amorphous SiO2–HfO2 dielectric stack whose cesium oxide interlayer contains 3.6×10¹⁴ cations per square centimetre / ML-r2SCAN (remark: a learned potential made the glass; this method failed a lab check; the HfO2 is largely crystalline) / shift in threshold voltage: -2.185 V
a-SiO2/a-HfO2 interface with TiO_x interlayer / ML-r2SCAN (remark: a learned potential made the glass; this method failed a lab check; the HfO2 is largely crystalline) / shift in threshold voltage: -0.090 V
amorphous SiO2/HfO2 stack with an oxide layer whose cations are 75% yttrium and 25% indium / ML-r2SCAN (remark: a learned potential made the glass; this method failed a lab check; the HfO2 is largely crystalline) / shift in threshold voltage: -0.330 V
amorphous SiO2/HfO2 with an oxide layer of 50% Li and 50% Sr / ML-r2SCAN (remark: a learned potential made the glass; this method failed a lab check; the HfO2 is largely crystalline) / shift in threshold voltage: -1.048 V
amorphous SiO2/HfO2 with an oxide layer of 75% Mg and 25% Sc / ML-r2SCAN (remark: a learned potential made the glass; this method failed a lab check; the HfO2 is largely crystalline) / shift in threshold voltage: -0.312 V
amorphous SiO2–HfO2 dielectric stack whose yttrium oxide interlayer contains 3.6×10¹⁴ cations per square centimetre / ML-r2SCAN (remark: a learned potential made the glass; this method failed a lab check; the HfO2 is largely crystalline) / shift in threshold voltage: -0.389 V
amorphous SiO2/HfO2 stack with an oxide layer whose cations are 75% neodymium and 25% uranium / ML-r2SCAN (remark: a learned potential made the glass; this method failed a lab check; the HfO2 is largely crystalline) / shift in threshold voltage: -0.382 V
amorphous SiO2/HfO2 stack with an oxide layer whose cations are 75% strontium and 25% magnesium / ML-r2SCAN (remark: a learned potential made the glass; this method failed a lab check; the HfO2 is largely crystalline) / shift in threshold voltage: -1.007 V
amorphous SiO2/HfO2 stack with an oxide layer whose cations are 75% sodium and 25% strontium / ML-r2SCAN (remark: a learned potential made the glass; this method failed a lab check; the HfO2 is largely crystalline) / shift in threshold voltage: -1.528 V
amorphous SiO2/HfO2 stack with an oxide layer whose cations are 75% tungsten and 25% sodium / ML-r2SCAN (remark: a learned potential made the glass; this method failed a lab check; the HfO2 is largely crystalline) / shift in threshold voltage: -0.670 V
amorphous SiO2/HfO2 stack with an oxide layer whose cations are 75% calcium and 25% holmium / ML-r2SCAN (remark: a learned potential made the glass; this method failed a lab check; the HfO2 is largely crystalline) / shift in threshold voltage: -0.759 V
amorphous SiO2/HfO2 stack with an oxide layer whose cations are 75% carbon and 25% phosphorus / ML-r2SCAN (remark: a learned potential made the glass; this method failed a lab check; the HfO2 is largely crystalline) / shift in threshold voltage: -0.629 V
a-SiO2/a-HfO2 interface with Nd–Sc oxide interlayer (cation ratio 50:50, total cation dose 10.9×10¹⁴ cm⁻²) / ML-r2SCAN (remark: a learned potential made the glass; this method failed a lab check; the HfO2 is largely crystalline) / shift in threshold voltage: -0.381 V
amorphous SiO2/HfO2 stack with an oxide layer whose cations are 50% niobium and 50% praseodymium / ML-r2SCAN (remark: a learned potential made the glass; this method failed a lab check; the HfO2 is largely crystalline) / shift in threshold voltage: -0.338 V
amorphous SiO2/HfO2 stack with an oxide layer whose cations are 50% carbon and 50% yttrium / ML-r2SCAN (remark: a learned potential made the glass; this method failed a lab check; the HfO2 is largely crystalline) / shift in threshold voltage: -0.421 V
amorphous SiO2/HfO2 with an oxide layer of 75% Ga and 25% Nb / ML-r2SCAN (remark: a learned potential made the glass; this method failed a lab check; the HfO2 is largely crystalline) / shift in threshold voltage: 0.090 V
amorphous SiO2/HfO2 with an oxide layer of 50% Gd and 50% Tm / ML-r2SCAN (remark: a learned potential made the glass; this method failed a lab check; the HfO2 is largely crystalline) / shift in threshold voltage: -0.345 V
amorphous SiO2/HfO2 stack with an oxide layer whose cations are 50% boron and 50% lanthanum / ML-r2SCAN (remark: a learned potential made the glass; this method failed a lab check; the HfO2 is largely crystalline) / shift in threshold voltage: -0.466 V
amorphous SiO2/HfO2 stack with an oxide layer whose cations are 50% silver and 50% yttrium / ML-r2SCAN (remark: a learned potential made the glass; this method failed a lab check; the HfO2 is largely crystalline) / shift in threshold voltage: -0.855 V
amorphous SiO2/HfO2 stack with an oxide layer whose cations are 75% dysprosium and 25% polonium / ML-r2SCAN (remark: a learned potential made the glass; this method failed a lab check; the HfO2 is largely crystalline) / shift in threshold voltage: -0.684 V
amorphous SiO2/HfO2 stack with an oxide layer whose cations are 50% magnesium and 50% titanium / ML-r2SCAN (remark: a learned potential made the glass; this method failed a lab check; the HfO2 is largely crystalline) / shift in threshold voltage: -0.180 V
a-SiO2/a-HfO2 interface with Bi–V oxide interlayer (cation ratio 50:50, total cation dose 3.6×10¹⁴ cm⁻²) / ML-r2SCAN (remark: a learned potential made the glass; this method failed a lab check; the HfO2 is largely crystalline) / shift in threshold voltage: -0.458 V
amorphous SiO2/HfO2 with an oxide layer of 50% Mg and 50% Tm, at 10.9×10¹⁴ cations/cm² / ML-r2SCAN (remark: a learned potential made the glass; this method failed a lab check; the HfO2 is largely crystalline) / shift in threshold voltage: -0.286 V